Estimated by a model fitted to DFT

According to ML-DFT-HSE06, Ag on B's site next to N on B's site in h-BN (P63/mmc) (remark: shallow levels aren't counted) has an E(+/0) - E_VBM of 1.12 eV. According to ML-DFT-HSE06, In on La's site next to Si on La's site in hexagonal La2O3 (P-3m1) (remark: shallow levels aren't counted) has an E(+/−) - E_VBM of 4.56 eV. At the estimated DFT-HSE06 level, Se on O's site next to Ti on Hf's site in HfO2 (Pca21) (remark: shallow levels aren't counted) shows an E(2+/0) - E_VBM of 1.87 eV. According to surrogate DFT-HSE06, an interstitial lithium atom paired with interstitial silicon in diamond cubic silicon (Fd3̄m) (remark: shallow levels aren't counted) has an E(0/−) - E_VBM of 0.88 eV.